Output of a DFT surrogate for known or invented materials (not first-principles results).

When Au₄Ho in Cmmm, #65 is calculated with ML-r2SCAN meta-GGA, the room-temperature resistivity is 13.7 μΩ·cm.
When Ag₆Ga₄Mg in R3, #146 is calculated with ML-r2SCAN meta-GGA, the room-temperature resistivity is 17.7 μΩ·cm.
When Pd₃Ta in I4/mmm, #139 is calculated with ML-r2SCAN meta-GGA, the room-temperature resistivity is 10.2 μΩ·cm.
We ran ML-r2SCAN meta-GGA on In₂NZr₆ in Fm3̄m, #225 and found that its room-temperature resistivity is 144 μΩ·cm.
We ran ML-GGA-PBEsol on PbSSc₂ in R3m, #160 and found that its room-temperature resistivity is 31.1 μΩ·cm.
When Se₄Ta₂Ti in C2/m, #12 is calculated with ML-GGA-PBEsol, the room-temperature resistivity is 140 μΩ·cm.
We ran ML-r2SCAN meta-GGA on Ru₃V in Pm3̄m, #221 and found that its room-temperature resistivity is 15.7 μΩ·cm.
When CaGa₂Ni in Cmcm, #63 is calculated with ML-r2SCAN meta-GGA, the room-temperature resistivity is 17.3 μΩ·cm.
When HfLa₄N₈Sc₁₂ in F222, #22 is calculated with ML-GGA-PBEsol, the room-temperature resistivity is 64 μΩ·cm.
We ran ML-r2SCAN meta-GGA on Co₂Zn₉Zr₃ in Immm, #71 and found that its room-temperature resistivity is 60 μΩ·cm.
When AlNb₂V₃ in Cmm2, #35 is calculated with ML-GGA-PBEsol, the room-temperature resistivity is 121 μΩ·cm.
We ran ML-r2SCAN meta-GGA on MgU₂ in I4/mmm, #139 and found that its room-temperature resistivity is 40.2 μΩ·cm.
When C₅Ge₃Hf₉Pt₆ in I4/mmm, #139 is calculated with ML-r2SCAN meta-GGA, the room-temperature resistivity is 46.0 μΩ·cm.
When AsSe₅Y₅ in C2/m, #12 is calculated with ML-r2SCAN meta-GGA, the room-temperature resistivity is 29.3 μΩ·cm.
We ran ML-r2SCAN meta-GGA on Zr2TiSi in P21/m and found that its room-temperature resistivity is 84 μΩ·cm.
When ZrTe in R-3m is calculated with ML-GGA-PBEsol, the room-temperature resistivity is 88 μΩ·cm.
We ran ML-r2SCAN meta-GGA on SmY2Ga4 in Immm and found that its room-temperature resistivity is 60 μΩ·cm.
We ran ML-r2SCAN meta-GGA on Ho₆Ni₁₃Si₃ in R3̄m, #166 and found that its room-temperature resistivity is 55 μΩ·cm.
We ran ML-r2SCAN meta-GGA on Lu2Cu3Zn8Co6 in R-3m and found that its room-temperature resistivity is 26.0 μΩ·cm.
When KNbS₄Sc₂ in P2/c, #13 is calculated with ML-r2SCAN meta-GGA, the room-temperature resistivity is 86 μΩ·cm.
When Hf4C3S in R-3m is calculated with ML-r2SCAN meta-GGA, the room-temperature resistivity is 21.4 μΩ·cm.
When ZnGa14AsAu2 in Pmma is calculated with ML-r2SCAN meta-GGA, the room-temperature resistivity is 29.1 μΩ·cm.
When GaY in P2₁/m, #11 is calculated with ML-PBEsol + SOC, the room-temperature resistivity is 58 μΩ·cm.
We ran ML-r2SCAN meta-GGA on Al₅Sn₄ in Cmce, #64 and found that its room-temperature resistivity is 15.2 μΩ·cm.
We ran ML-r2SCAN meta-GGA on Ca₂LaN₂ in P4̄2m, #111 and found that its room-temperature resistivity is 37.3 μΩ·cm.
We ran ML-r2SCAN meta-GGA on Co₂CuZr₉ in Immm, #71 and found that its room-temperature resistivity is 114 μΩ·cm.
When Hg₂Mg₅Pr in Immm, #71 is calculated with ML-r2SCAN meta-GGA, the room-temperature resistivity is 15.0 μΩ·cm.
When ScPd2In in Fm-3m is calculated with ML-r2SCAN meta-GGA, the room-temperature resistivity is 17.3 μΩ·cm.
We ran ML-r2SCAN meta-GGA on C₁₈Sr in P6̄2m, #189 and found that its room-temperature resistivity is 8.4 μΩ·cm.
We ran ML-r2SCAN meta-GGA on GaIn₂Pt₃ in P6/mmm, #191 and found that its room-temperature resistivity is 9.3 μΩ·cm.
When AlMg₅Rh₆ in Immm, #71 is calculated with ML-r2SCAN meta-GGA, the room-temperature resistivity is 5.1 μΩ·cm.
When KPt₂Sb₂Sr in P6/mmm, #191 is calculated with ML-r2SCAN meta-GGA, the room-temperature resistivity is 31.0 μΩ·cm.